Rh₃Al/a-SiO₂ gate stack / ML-r2SCAN (remark: a learned potential made the glass) / unrelaxed work of separation 0.75 J/m²
crystalline HfW/a-ZrO₂ gate stack, with 4.5 O/nm² at the interface / ML-r2SCAN (remark: a learned potential made the glass) / unrelaxed work of separation 4.04 J/m²
AuBe/a-HfSiO₄ gate stack / ML-r2SCAN (remark: a learned potential made the glass) / unrelaxed work of separation 1.66 J/m²
crystalline HfTiN2 on amorphous ZrO2 / ML-r2SCAN (remark: a learned potential made the glass) / unrelaxed work of separation 2.58 J/m²
PtZr on amorphous SiO2 / ML-r2SCAN (remark: a learned potential made the glass) / unrelaxed work of separation 1.99 J/m²
largely disordered MgV on amorphous HfSiO4 with 4.5 O/nm² between them / ML-r2SCAN (remark: a learned potential made the glass) / unrelaxed work of separation 2.07 J/m²
crystalline Mo₃WC₄/a-SiO₂ gate stack / ML-r2SCAN (remark: a learned potential made the glass) / unrelaxed work of separation 0.50 J/m²
Co₃W/a-HfO₂ gate stack / ML-r2SCAN (remark: a learned potential made the glass) / unrelaxed work of separation 2.33 J/m²
Co₃Nb/a-ZrO₂ gate stack, with 7 O/nm² at the interface / ML-r2SCAN (remark: a learned potential made the glass) / unrelaxed work of separation 3.07 J/m²
crystalline SiRu/a-HfSiO₄ gate stack / ML-r2SCAN (remark: a learned potential made the glass) / unrelaxed work of separation 0.79 J/m²
Zr₃Al/a-Al₂O₃ gate stack / ML-r2SCAN (remark: a learned potential made the glass) / unrelaxed work of separation 2.86 J/m²
crystalline TaZrC2 on amorphous ZrO2 / ML-r2SCAN (remark: a learned potential made the glass) / unrelaxed work of separation 2.06 J/m²
TcSi₃/a-ZrO₂ gate stack / ML-r2SCAN (remark: a learned potential made the glass) / unrelaxed work of separation 1.79 J/m²
NbMg/a-HfO₂ gate stack / ML-r2SCAN (remark: a learned potential made the glass) / unrelaxed work of separation 1.95 J/m²
crystalline Pt₃W/a-HfO₂ gate stack / ML-r2SCAN (remark: a learned potential made the glass) / unrelaxed work of separation 2.41 J/m²
Ag₃Ru/a-HfO₂ gate stack / ML-r2SCAN (remark: a learned potential made the glass) / unrelaxed work of separation 0.60 J/m²